Machine-learning estimates, not calculations

With ML-estimated r2SCAN+rVV10, we obtain for face-centered cubic Au (100)/cubic Laves phase ScNi₂ (100) a work of separation W_sep of 3.71 J/m².

With ML-estimated r2SCAN+rVV10, we obtain for orthorhombic Ni₂Si (100)/chalcopyrite MgGeP₂ (001) (remark: this method failed a lab check: work of separation) a work of separation W_sep of 2.65 J/m².

With ML-estimated r2SCAN+rVV10, we obtain for cubic CdS (110)/rhombohedral RbTbS₂ (101̄4) a work of separation W_sep of 0.65 J/m².

With ML-estimated r2SCAN+rVV10, we obtain for orthorhombic Ba₂ZnSb₂ (011)/hexagonal MoS₂ (0001) a work of separation W_sep of 0.38 J/m².

Calculations on α-W (100)/tetragonal Ca₄Sb₂O (001) with ML-estimated r2SCAN+rVV10 (remark: this method failed a lab check: work of separation) yield a work of separation W_sep of 1.68 J/m².

Calculations on hexagonal MnAs (101̄0)/orthorhombic ZrTe₅ (010) with ML-estimated r2SCAN+rVV10 yield a work of separation W_sep of 0.29 J/m².

With ML-estimated r2SCAN+rVV10, we obtain for tetragonal V₃B₂ (100)/cubic Cu₃Au (110) a work of separation W_sep of 4.15 J/m².

With ML-estimated r2SCAN+rVV10, we obtain for cubic RuAl (100)/tetragonal Ag₂BaGeS₄ (001) (remark: this method failed a lab check: work of separation) a work of separation W_sep of 2.94 J/m².

Calculations on α-W (110)/monoclinic La₂Si₂O₇ (001) with ML-estimated r2SCAN+rVV10 (remark: this method failed a lab check: work of separation) yield a work of separation W_sep of 1.39 J/m².

Calculations on P63/mmc WB2(0001) on Fm-3m MnS(100) with ML-estimated r2SCAN+rVV10 (remark: this method failed a lab check: work of separation) yield a work of separation W_sep of 2.44 J/m².

Calculations on cubic MgAg (110)/face-centered cubic Pd (100) with ML-estimated r2SCAN+rVV10 yield a work of separation W_sep of 3.8 J/m².

With ML-estimated r2SCAN+rVV10, we obtain for hexagonal Ta₃AlC₂ (0001)/cubic Cu₃TaSe₄ (110) (remark: this method failed a lab check: work of separation) a work of separation W_sep of 1.72 J/m².

Calculations on orthorhombic PrScO₃ (100)/orthorhombic CaZrO₃ (100) with ML-estimated r2SCAN+rVV10 yield a work of separation W_sep of 2.96 J/m².

Calculations on P6/mmm ZrB2(10-11) on Pm-3m TiRe(100) with ML-estimated r2SCAN+rVV10 yield a work of separation W_sep of 5.66 J/m².

With ML-estimated r2SCAN+rVV10, we obtain for face-centered cubic Ag (110)/α-Ta (111) a work of separation W_sep of 3.27 J/m².

Calculations on trigonal Ti₂O (101̄0)/cubic SrTl (111) with ML-estimated r2SCAN+rVV10 yield a work of separation W_sep of 2.47 J/m².

Calculations on face-centered cubic Pd (110)/rhombohedral Bi (011̄2) with ML-estimated r2SCAN+rVV10 yield a work of separation W_sep of 2.6 J/m².

Calculations on C2/c SrSiO3(100) on Ima2 Ca2Al2O5(010) with ML-estimated r2SCAN+rVV10 yield a work of separation W_sep of 1.11 J/m².

Calculations on tetragonal BaSrTi₂O₆ (110) [perovskite (100)]/tetragonal SrTiN₂ (001) with ML-estimated r2SCAN+rVV10 yield a work of separation W_sep of 3.19 J/m².

With ML-estimated r2SCAN+rVV10, we obtain for orthorhombic YGe (001)/SiC (110) (F4̄3m) (remark: this method failed a lab check: work of separation) a work of separation W_sep of 2.09 J/m².

Calculations on orthorhombic perovskite SrNbO₃ (010)/cubic GaP (100) with ML-estimated r2SCAN+rVV10 (remark: this method failed a lab check: work of separation) yield a work of separation W_sep of 2.16 J/m².

With ML-estimated r2SCAN+rVV10, we obtain for hexagonal Tm (0001)/cubic BaSe (100) (remark: this method failed a lab check: work of separation) a work of separation W_sep of 0.94 J/m².

Calculations on the CoAl (110)/antifluorite-structured Na₂O (110) interface with ML-estimated r2SCAN+rVV10 (remark: this method failed a lab check: a work of adhesion's change between two substrates) yield a work of separation W_sep of 1.27 J/m².

Calculations on orthorhombic CdP₂ (100)/orthorhombic InSbS₃ (001) with ML-estimated r2SCAN+rVV10 yield a work of separation W_sep of 0.38 J/m².

Calculations on tetragonal Li₂CN₂ (101)/tetragonal Ca₄As₂O (001) with ML-estimated r2SCAN+rVV10 yield a work of separation W_sep of 0.82 J/m².

Calculations on Fm-3m ThN(100) on Fm-3m PrH2(110) with ML-estimated r2SCAN+rVV10 yield a work of separation W_sep of 1.3 J/m².

Calculations on CrB-type TaB (010)/hexagonal Tm (101̄0) with ML-estimated r2SCAN+rVV10 yield a work of separation W_sep of 3.93 J/m².

With ML-estimated r2SCAN+rVV10, we obtain for I4/mmm Gd2BiO2(001) on I4/mmm TiGa3(001) a work of separation W_sep of 2.51 J/m².

Calculations on the CuPd (110)/shcherbinaite-structured V₂O₅ (001) interface with ML-estimated r2SCAN+rVV10 (remark: this method failed a lab check: a work of adhesion's change between two substrates) yield a work of separation W_sep of 0.89 J/m².

With ML-estimated r2SCAN+rVV10, we obtain for F-43m YPtSb(110) on Pnma GdScO3(100) a work of separation W_sep of 1.16 J/m².

With ML-estimated r2SCAN+rVV10, we obtain for rhombohedral PdCoO₂ (011̄2)/hexagonal SrAg₅ (101̄0) a work of separation W_sep of 2.01 J/m².

Calculations on Fm-3m TaC(100) on C2/c BiO2(111) with ML-estimated r2SCAN+rVV10 (remark: this method failed a lab check: work of separation) yield a work of separation W_sep of 3.6 J/m².